Formula; Method; Remark; Young's modulus [GPa]
amorphous Sb31Te69; ML-r²SCAN+rVV10; a learned potential made the glass; 20.8
amorphous 44.9La2O3–40.6TiO2–14.5SiO2 (mol%); ML-r²SCAN+rVV10; a learned potential made the glass; 87
amorphous C30Si35H17N18 (density 2.638 g/cm³); ML-r²SCAN+rVV10; a learned potential made the glass; 225
Fe68B25Mo7 glass; ML-r2SCAN; "a learned potential made the glass; the modulus is about 15% above a fully relaxed glass's"; 189